SrCe5Ag6Sn10 (space group P4mm) / ML-DFT-r2SCAN / absorptive part ε<sub>2</sub> of the complex permittivity for 633 nm light: 18
tetragonal TiPdPt<sub>2</sub> (space group P4/mmm) / ML-DFT-r2SCAN / absorptive part ε<sub>2</sub> of the complex permittivity for 633 nm light: 48
Ir4Hg2Al3 (space group I4/mmm) / ML-DFT-r2SCAN / absorptive part ε<sub>2</sub> of the complex permittivity for 633 nm light: 18
monoclinic Y<sub>2</sub>PdSi<sub>2</sub> (space group C2/m) / ML-DFT-r2SCAN / absorptive part ε<sub>2</sub> of the complex permittivity for 633 nm light: 16
cubic Mg<sub>4</sub>PdGa<sub>12</sub> (space group Im-3m) / ML-DFT-r2SCAN / absorptive part ε<sub>2</sub> of the complex permittivity for 633 nm light: 30
orthorhombic Ti<sub>2</sub>B<sub>3</sub> (space group Cmcm) / ML-DFT-r2SCAN / absorptive part ε<sub>2</sub> of the complex permittivity for 633 nm light: 20
hexagonal Y<sub>7</sub>Mn<sub>2</sub>Se<sub>2</sub> (space group P6<sub>3</sub>/mcm) / ML-DFT-r2SCAN / absorptive part ε<sub>2</sub> of the complex permittivity for 633 nm light: 14
ZrSiAs (space group Pnma) / ML-DFT-r2SCAN / absorptive part ε<sub>2</sub> of the complex permittivity for 633 nm light: 15